Calculated results with some random noise added

Formula, Space group, System, Method, Remark, Result
rhombohedral YOF, -, interstitially diffusing H [+1], approximate HSE06, -, kinetic barrier to long-range diffusion (within the (0 0 1) plane) 0.24 eV
HfO2, Pca21, "zirconium hopping via vacancies, polar orthorhombic, on Hf's site, paired with a vacancy of Hf, charge -4", approximate HSE06, The r2SCAN search in 96 sites also met a path whose top is at only about 2.3 eV, migration energy (within the (0 1 0) plane) 3.16 eV
SnO2, P42/mnm, "F migration by the vacancy mechanism, rutile, on O's site, paired with a vacancy of O, charge +3", approximate r2SCAN, "The guest and the vacancy have formal charges of one sign, so they may repel, and be kept together only by the definition", energy barrier for diffusion (excluding formation) (in all three dimensions) 1.41 eV
CaF2, Fm-3m, "vanadium hopping between interstitial positions, fluorite-type, q = +3, unpaired electrons: 2", approximate DFT-r2SCAN, "r2SCAN's barrier changed by -0.44 eV from the smaller supercell to the larger, so it may not be converged in the cell's size", migration barrier (in all three dimensions) 2.42 eV
ZrN, Fm-3m, "C_N–V_N pair, rock-salt", approximate r2SCAN, -, migration barrier (in all three dimensions) 4.91 eV
Ga2O3, C2/m, "tantalum migration by the interstitial mechanism, β-phase, charge +5", approximate HSE06, "In r2SCAN a form with the displaced host atom further from the guest, or the host further rearranged, lies up to 0.3 eV below the lowest compact form; The r2SCAN search in 240 sites also met a path whose top is at only about 1.6 eV", kinetic barrier to long-range diffusion (along [0 1 0]) 1.88 eV
wurtzite GaN, -, -1 state of As_i, approximate r2SCAN, "In r2SCAN a form with the displaced host atom further from the guest, or the host further rearranged, lies up to 0.3 eV below the lowest compact form", migration energy (within the (0 0 1) plane) 1.51 eV
BeO, -, "interstitial Hf [+4], wurtzite", approximate r2SCAN, -, kinetic barrier to long-range diffusion (within the (0 0 1) plane) 2.01 eV
La2O3, P-3m1, "interstitial Fe carrying total charge +1, hexagonal, unpaired electrons: 3", approximate HSE06, -, migration barrier (within the (0 0 1) plane) 0.49 eV
ZnS, F-43m, "interstitial Be diffusion, zinc-blende, charge +2", approximate r2SCAN, -, kinetic barrier to long-range diffusion (in all three dimensions) 1.41 eV
ZrSiO4, I41/amd, "N hopping via vacancies, zircon-type, on O's site, paired with a vacancy of O, charge +1", approximate r2SCAN, "In r2SCAN a form with the empty site further from the guest, or the host further rearranged, lies up to 0.5 eV below the lowest compact form; The r2SCAN search in 96 sites also met a path whose top is at only about 1.8 eV", activation energy for migration (along [1 0 0]) 2.09 eV
MgO, Fm-3m, "Fe(i)^+2, rock-salt, unpaired electrons: 4", approximate HSE06, -, migration energy (in all three dimensions) 0.61 eV
GaAs, F-43m, "interstitially diffusing Ag [+1], zinc-blende", approximate r2SCAN, -, diffusion barrier (in all three dimensions) 0.08 eV
Al2O3, -, "Mg_Al with a neighbouring V_Al with charge -4, θ-phase", approximate HSE06, -, migration barrier (along [0 1 0]) 2.22 eV
GaP, -, "vacancy-mediated Mg_Ga (V_Ga partner) carrying total charge -4, zinc-blende", approximate HSE06, "The guest and the vacancy have formal charges of one sign, so they may repel, and be kept together only by the definition; In r2SCAN a form with the empty site further from the guest, or the host further rearranged, lies up to 0.3 eV below the lowest compact form; The r2SCAN search in 216 sites also met a path whose top is at only about 1.8 eV", migration energy (in all three dimensions) 1.9 eV